# Values estimated by a neural network for known or invented materials

With ML-r2SCAN+rVV10 with HSE06 band edges, we obtain for Pnma BeAl2O4(100) on R-3m B6O(10-11) a valence offset (film less substrate) of -2.4 eV.
With ML-r2SCAN+rVV10 with HSE06 band edges, we obtain for the RbSmO2(10-14) (R-3m)/GeSe(100) (Pnma) heterojunction (remark: 4f levels left out) a valence offset (film less substrate) of -1.8 eV.
With ML-r2SCAN+rVV10 with HSE06 band edges, we obtain for the BaZrO3(110) (Pm-3m)/BaTe2(112) (I4/mcm) heterojunction, fit 2 a valence offset (film less substrate) of -3.0 eV.
Calculations on the PrAlO3(0001) (R-3c)/CaAgAs(10-10) (P-62m) heterojunction with ML-r2SCAN+rVV10 with HSE06 band edges (remark: 4f levels left out) yield a valence offset (film less substrate) of -4.5 eV.
With ML-r2SCAN+rVV10 with HSE06 band edges, we obtain for the AlN(0001)B (P63mc)/Sr2Pt3O8(0001) (R-3m) heterojunction, fit 2 a valence offset (film less substrate) of 0.4 eV.
Calculations on I4/mmm Ca4As2O(103) on Immm Rb2PtS2(011) with ML-r2SCAN+rVV10 with HSE06 band edges yield a valence offset (film less substrate) of 1.4 eV.
With ML-r2SCAN+rVV10 with HSE06 band edges, we obtain for the CaF2(110) (Fm-3m)/GeO2(100) (P42/mnm) heterojunction a valence offset (film less substrate) of -0.6 eV.
With ML-r2SCAN+rVV10 with HSE06 band edges, we obtain for the TlBr(100) (Pm-3m)/Nd2O2S(0001) (P-3m1) heterojunction (remark: 4f levels left out) a valence offset (film less substrate) of 0.5 eV.
Calculations on the Na2Se(111) (Fm-3m)/AlNbO4(001) (C2/m) heterojunction with ML-r2SCAN+rVV10 with HSE06 band edges yield a valence offset (film less substrate) of 3.3 eV.
With ML-r2SCAN+rVV10 with HSE06 band edges, we obtain for the ZnS(100) (F-43m)/SnMoO4(010) (Pnna) heterojunction a valence offset (film less substrate) of 0.0 eV.
With ML-r2SCAN+rVV10 with HSE06 band edges, we obtain for I-4 ZnAl2Se4(100) on P4/nmm CaHBr(001), fit 2 a valence offset (film less substrate) of -0.3 eV.
Calculations on the AlP(110) (F-43m)/KO(111) (Cmce) heterojunction with ML-r2SCAN+rVV10 with HSE06 band edges yield a valence offset (film less substrate) of -1.1 eV.
With ML-r2SCAN+rVV10 with HSE06 band edges, we obtain for the BaSiN2(010) (Cmce)/InP(110) (F-43m) heterojunction a valence offset (film less substrate) of 1.0 eV.
With ML-r2SCAN+rVV10 with HSE06 band edges, we obtain for the Na2PtO2(011) (Immm)/ZnGa2O4(110) (Fd-3m) heterojunction a valence offset (film less substrate) of 2.7 eV.
With ML-r2SCAN+rVV10 with HSE06 band edges, we obtain for the As2Se3(010) (P21/c)/Mg2Si(111) (Fm-3m) heterojunction a valence offset (film less substrate) of -1.2 eV.
With ML-r2SCAN+rVV10 with HSE06 band edges, we obtain for the TaON(100) (P21/c)/RuIn3(001) (P42/mnm) heterojunction, fit 3 a valence offset (film less substrate) of -2.6 eV.